Machine-learning estimates, not calculations

HfZrO4 [Pc], W at the Hf position next to Ta at the Hf position, ordered alloy by ML-estimated DFT-HSE06 (remark: shallow levels aren't counted) → ε(+1/0) − Ev 4.56 eV
alpha-quartz SiO2 [P3221], vacancy of Si next to interstitial Cu by ML-DFT-HSE06 (remark: shallow levels aren't counted) → ε(-1/-2) − Ev 5.02 eV